Machine-learning estimates, not calculations

We ran surrogate HSE06 on Li replacing an Al atom next to interstitial F in θ-Al2O3 (remark: shallow levels aren't counted) and found that its -2/-3 charge-state transition energy above the VBM is 3.05 eV. We ran ML-HSE06 on the Si vacancy with the K-on-Si substitution as its nearest neighbour in alpha-quartz SiO2 in P3221 (remark: shallow levels aren't counted) and found that its +1/0 ionization level above the VBM is 1.48 eV.